Predictions of a model fitted to DFT for possibly hypothetical materials.

When CoPd$_5$Se$_4$ (No. 23) is calculated with ML-r2SCAN, the bulk modulus B$_0$ is 108 GPa.
When Y$_6$Sb$_2$Te$_3$S (No. 12) is calculated with ML-r2SCAN+rVV10, the formation energy from the elements is -1.65 eV atom⁻¹.
We ran ML-r2SCAN on the (10-3) surface of FrNaCa11O10F4 (P2) and found that its E$_{vac}$ − E$_{VBM}$ is 3.74 eV.
We ran ML-r2SCAN+rVV10 with HSE06 band edges on the TiTe$_2$/ML Bi$_2$Se$_3$ contact (remark: this method failed a lab check) and found that its electron Schottky barrier is -0.37 eV.
We ran ML-G0W0 with spin-orbit coupling on Cs$_3$Al$_4$Te$_6$AuS$_2$ (No. 2) and found that its predicted band-gap energy is 3.39 eV.
When La$_4$YC$_{10}$ (No. 69) is calculated with ML-r2SCAN, the G is 47.8 GPa.
When TiNb$_4$B$_6$ (No. 65) is calculated with ML-r2SCAN, the intrinsic resistivity at 300 K is 11.9 μΩ·cm.
We ran ML-r2SCAN+rVV10 on TiSi$_2$(001) [Fddd] on TaP(001) (remark: this method failed a lab check) and found that its interfacial work of separation is 4.68 J/m2.